{"formula": "CsY2HfHS8", "sg": "P-1", "xc": "ML-DD-RSH-CAM with spin-orbit coupling", "estimated E_gap [eV]": 3.65}
{"formula": "hexagonal Ti11Mo3WN16", "sg": "P-6m2", "xc": "ML-r2SCAN", "bulk modulus [GPa]": 316}
{"formula": "rhombohedral RbDyO2", "sg": "R-3m", "case": "N atom occupying an O lattice site (N_O)", "xc": "ML-r²SCAN with HSE06 band edges", "remark": "further charges may be stable; 4f levels left out", "trap level Et − Ev (−/0) [eV]": 2.46}
{"formula": "amorphous Er2Si2O7 in contact with Si", "xc": "ML-r²SCAN with hybrid band edges", "remark": "a learned potential made the glass; this method failed a lab check; 4f levels left out", "conduction band discontinuity (barrier for electrons) [eV]": 2.12}
{"formula": "tetragonal Cs4Cu10Au5", "sg": "P4/n", "case": "neutral Cu vacancy (V_Cu), Cu-rich limit", "xc": "ML-r2SCAN", "defect formation energy [eV]": 0.18}
{"formula": "monoclinic zirconium(II) iodide", "sg": "P21/m", "case": "H in an interstitial position (H_i)", "xc": "ML-HSE06", "remark": "further charges may be stable", "trap level Et − Ev (0/+) [eV]": 0.25}
{"formula": "tetragonal Hf2Co3Hg", "sg": "P4mm", "case": "(110) surface plane", "xc": "ML-r2SCAN", "surface energy σ [J m⁻²]": 1.85}
{"formula": "HfO2/SiO2-doped Ta2O5 glass (12.4 mol% HfO2 and 10.6 mol% SiO2)", "xc": "ML-r²SCAN+rVV10", "remark": "a learned potential made the glass", "Young's modulus E [GPa]": 92}